Approximate values from a learned model for materials that may not exist (not simulated directly):

We ran ML-r2SCAN+rVV10 with HSE06 band edges on substitutional Bi on the O site in tetragonal LaOBr (P4/nmm) (under the most favorable growth conditions for the defect) (remark: further charges may be stable) and found that its formation energy with the Fermi level at midgap is 3.27 eV. When substitutional Mn on the Mg site in monoclinic ordered Mg₀.₈Zn₀.₂O (C2/m) (under the most favorable growth conditions for the defect) is calculated with ML-r2SCAN with HSE06 band edges (remark: further charges may be stable), the formation energy with the Fermi level at midgap is 0.21 eV. We ran ML-r2SCAN+rVV10 with HSE06 band edges on Cr on Ti's site in Ba2TiS4 (Pnma) (in the growth that favours it most) (remark: further charges may be stable) and found that its formation energy with the Fermi level at midgap is 0.34 eV. When interstitial H in NaZn4As3 (R-3m) (in the growth that favours it most) is calculated with ML-r2SCAN+rVV10 with HSE06 band edges (remark: further charges may be stable), the formation energy with the Fermi level at midgap is 1.57 eV. We ran an ML model of the study of a defect (r2SCAN, against HSE06's band edges) on interstitial F in Sc2Se3 (Fddd) (remark: further charges may be stable) and found that its E_f(defect) at EF = (EV + EC)/2 for the most favorable chemical potentials is 1.55 eV. When an interstitial H atom in cubic Mg₂Si (Fm3̄m) is calculated with an ML model of the study of a defect (r2SCAN, against HSE06's band edges) (remark: further charges may be stable), the E_f(defect) at EF = (EV + EC)/2 for the most favorable chemical potentials is 1.40 eV. We ran ML-r2SCAN with HSE06 band edges on Ti on V's site in Sr2V2O7 (C2/m) (in the growth that favours it most) (remark: further charges may be stable) and found that its formation energy with the Fermi level at midgap is 1.39 eV. We ran ML-r2SCAN+rVV10 with HSE06 band edges on a Cd vacancy in cubic ordered Hg₀.₂₅Cd₀.₇₅Te (P4̄3m) (under the most favorable growth conditions for the defect) (remark: further charges may be stable) and found that its formation energy with the Fermi level at midgap is 1.18 eV.